Estimates, from a fitted model

For each compound: ML-estimated characteristic Debye temperature [K]; ML-estimated compression modulus [GPa]; ML-estimated volume per atom [Å³/atom]
CaAl9Fe6Si5B2 590 140 13.2
Ru2B 481 322 11.1
Ge1.87Bi0.13Pd 241 116 17.6
LaMgPt 201 74 23
Nb2AlN 512 198 13.8
Cu2Ag3SbO6 257 96 13.1
CoCuC2 512 177 9.4
Nb2Ge0.87As0.13C [P6_3/mmc, no. 194] 469 204 14.0
YbInZn2 236 62 21
NbIrB [Ima2] 372 303 12.3
Zr4VSi7 543 141 16.2
Nb20.4Os0.57Ge3.9Ru5.13 404 225 16.6
GdCo4P12 584 152 14.2
Ge10H14C5 288 17.1 14.3
GdMn4Ga8 [I4/mmm, no. 139] 349 95 15.8
KFeP 296 34.5 22
V6RhGe6 497 157 14.3
Sb3AsGeTe7 176 37.0 30
SrCaPb0.85Sn0.15 203 31.7 35
SrGa0.52Mg0.48Ge 290 47.0 26
Al3S4 [Fd-3m, no. 227] 482 93 17.8
Ta0.89Hf0.11 244 182 18.6
LaAl2Co 311 80 19.2
EuSbTe 188 38.8 32
LuCo3P2 417 181 12.7
Ta0.16Zr0.84B 597 197 12.9
Hf0.14Nb0.86 243 157 18.6
ErTi2P2 414 118 16.9
GeZn2 321 71 18.0
Zr(TeO4)2 489 128 12.3
Ti5Fe2SbS9 388 79 17.5
CeMn2O7 432 109 12.2